Estimates, from a fitted model

For each compound: ML-estimated lattice thermal conductivity [W/(m K)]; ML-estimated average atomic volume [Å³]; ML-estimated room-temperature thermal conductivity [W/mK]
CdAs2S4 (P-42m) is 1.49 23.3 1.39
TiTeBi$_2$ is 1.82 27.4 3.49
GaAsTeSe2 (R3m) is 0.80 26.8 0.87
BiSn (Fm-3m, no. 225) is 4.31 30.7 27.7
Ga$_4$Se$_3$ is 2.28 23.0 1.58
Pd$_3$Ba$_2$S$_2$ is 1.26 23.3 2.42
CoZn$_2$Se is 2.65 16.12 4.79
Al$_{0.04}$In$_{4.96}$Te$_3$P$_3$ is 3.02 29.3 2.10